Neural-network predictions for possibly hypothetical materials (not simulated directly)

ML-r2SCAN+rVV10 run on Cs5Nb2S4Br9 (Immm) finished: electron effective mass = 6.1 m_e
ML-r2SCAN+rVV10 run on C2H6ClNO4S2 (P21/c) finished: electron effective mass = 3.8 m_e
ML-r2SCAN+rVV10 run on KAu3S2 (P-3m1) finished: electron effective mass = 0.35 m_e
ML-r2SCAN+rVV10 run on ordered CsTe0.5Se1.5 (Pmmn) finished: electron effective mass = 0.96 m_e
ML-r2SCAN+rVV10 run on Ca2BiAlSe5 (Cmc21) finished: electron effective mass = 0.52 m_e
ML-r2SCAN+rVV10 run on RbPb2PuCl8 (Pmmm) finished: electron effective mass = 20.8 m_e
ML-DFT (r2SCAN) run on K2Zn(TaO4)2·6H2O (P21/c) finished: electron effective mass = 2.63 m_e
ML-r2SCAN+rVV10 run on MgBeSb4 (F222) finished: electron effective mass = 0.274 m_e
ML-r2SCAN+rVV10 run on Ba4Y2Al4CoSe14 (C2/m) finished: electron effective mass = 13.6 m_e
ML-r2SCAN+rVV10 run on Ba6Na2Hf3Re3N21 (C2/c) finished: electron effective mass = 2.8 m_e
ML-DFT (r2SCAN) run on Ta7V7NO37 (P21) finished: electron effective mass = 8.7 m_e
ML-DFT (r2SCAN) run on Al2WS6 (Pnnm) finished: electron effective mass = 0.82 m_e
ML-r2SCAN+rVV10 run on BiBr2Cl (Pnna) finished: electron effective mass = 0.85 m_e
ML-r2SCAN+rVV10 run on C8H8I2 (P21/c) finished: electron effective mass = 2.43 m_e
ML-r2SCAN+rVV10 run on Tl3AlBr6 (Cmc21) finished: electron effective mass = 0.86 m_e
ML-r2SCAN+rVV10 run on C6H10Cl2Cu2O10S2Zn (P21/c) finished: electron effective mass = 22.0 m_e